The following values are all machine-learning estimates of the named functional's results, rather than calculations or measurements. Some random noise has been added.

Result for a layer of Au(001) on a substrate of delafossite-type PtCoO2(01-12) with H at a dose of 8.1e14 cm^-2 sandwiched between them (remark: this method has passed no lab check, and failed one on pairs that react), ML-predicted r2SCAN+rVV10 level, interfacial work of separation (both surfaces relaxed, impurity retained by the one that binds it more strongly): about 1.2 J/m2.
The segregation energy (minimum dopant energy over interface sites minus its energy within the semiconductor) that ML-predicted r2SCAN assigns to Se substituting for Ge at the buried interface of MoSi2-covered Ge(111) (remark: an idealized interface) is about -1.78 eV.
Entry for an interface holding 0.75 ML of S between CuZn(110) and rock salt-type ZrN(001) (remark: this method has passed no lab check, and failed one on pairs that react): ML-predicted r2SCAN+rVV10 interfacial work of separation = about 1.4 J/m².
The predicted complex binding energy (sum of the two neutral formation energies minus that of the neutral pair) for Cl at a site normally held by O and interstitial vanadium on neighbouring sites in fluorite CeO2, using ML-predicted HSE06, is 0.0 eV.
The table lists the ML-predicted r2SCAN+rVV10 interfacial work of separation (both surfaces relaxed, impurity retained by the one that binds it more strongly) for a layer of Pd(001) on a substrate of ZrO2(101) (tetragonal zirconia structure) with B at a coverage of 1.08 ML sandwiched between them (remark: this method failed a lab check: a work of adhesion's change between two substrates) as 1.5 J/m2.
Note that the ML-predicted HSE06 pair binding energy (neutral charge states, negative if unbound) for the nearest-neighbour configuration of S at a site normally held by Si and Pd at an interstitial site in SiGe, ordered as zinc blende (the real alloy is random) is 0.93 eV.
Next is an interstitial Ta atom and Y at a site normally held by Si on neighbouring sites in SiGe, ordered as zinc blende (the real alloy is random) (remark: all defects neutral), where ML-predicted HSE06 puts the binding energy at about 2.0 eV.
The best-site segregation energy (interface minus semiconductor interior) obtained with ML-predicted r2SCAN for a single Cr interstitial located at the Si(001)/amorphous Hf0.6Mg0.4O1.6 boundary (remark: an idealized interface; a learned potential made the glass) is -0.3 eV.
Our ML-predicted HSE06 estimate of the neutral complex binding energy for a pair of adjacent defects in monolayer MoSe2 comprising an adsorbed Pt atom and the Pd_Mo substitutional defect is about 3.0 eV.
Our ML-predicted HSE06 estimate of the binding energy for an extra Hf atom between lattice sites and Y occupying one Ge site on neighbouring sites in SiGe (F-43m) (remark: all defects neutral) is about 2.4 eV.
Next is As occupying one B site immediately neighbouring the N monovacancy in BN (F-43m), where ML-predicted HSE06 puts the pair binding energy (energy of the isolated neutral defects minus that of the neutral pair) at 5.2 eV.
Density functional theory with ML-predicted r2SCAN puts the film-substrate work of separation (including relaxation, with the impurity remaining on the surface where it is more stable) for Co(0001) on SrO-ended SrTiO3(001) (cubic perovskite structure) with 4.0 atoms/nm² of Cl trapped beneath the film (remark: not checked against measurements) at 0.4 J/m².
